Estimates, from a fitted model

For each compound: ML-estimated band gap [electronvolts]; ML-estimated volume per atom [Å³]
Zn0.82Mg0.18Ga2O4, 4.58 10.49
Ag1.9Li0.1CdSnS4, 1.84 24.1
KBi(TeO3)2, 3.22 17.19
Sr6Ca4GeBr6O9, 4.92 20.6
RbDy2Ag3S5, 2.33 23.2
Te0.92Se0.08, 0.43 33.0
GaSe0.36Te0.64, 1.61 27.7
Sb1.97Ni0.03O3, 3.08 16.59